Surrogate-model predictions

α-Ge, complex formed by aluminum at a substitutional site and rhenium at a substitutional site
functional: ML-HSE
association energy ((Al_Ge-Re_Ge)^•• from Al_Ge′ + Re_Ge^•••, > 0 is attractive): 1.01 eV

2H-S2W, complex formed by a tungsten vacancy defect and an interstitial manganese atom
functional: ML-estimated HSE
association energy (Fermi level at the conduction band minimum, > 0 is attractive): 3.11 eV

bixbyite O3Y2, migration of the Si_O–Vac_O pair, q = 0
functional: ML-predicted r²SCAN
migration barrier: 2.45 eV

HfSiO4 [I41/amd], F on O's site next to Ta on Hf's site
functional: estimated HSE
remark: shallow levels aren't counted
charge-state transition level (-4/-5) under the CBM: 0.03 eV

CuAu-I ordered In0.5Ga0.5As [P-4m2], complex formed by gallium-site silicon and gallium-site zinc, modeled as an ordered alloy
functional: ML-HSE
association energy (neutral defects, > 0 is attractive): 0.92 eV

alpha-quartz O2Si [P3221], complex formed by an interstitial chromium atom and an interstitial fluorine atom
functional: surrogate HSE
remark: shallow levels aren't counted
charge-state transition level (+1/0) referenced to the VBM: 3.84 eV

zircon-type O4SiZr, complex formed by silicon-site nickel and zirconium-site yttrium
functional: surrogate HSE
association energy (neutral defects, > 0 is attractive): 0.68 eV

beta-N4Si3 [P63/m], complex formed by silicon-site antimony and silicon-site antimony
functional: surrogate HSE
association energy (neutral defects, > 0 is attractive): 2.15 eV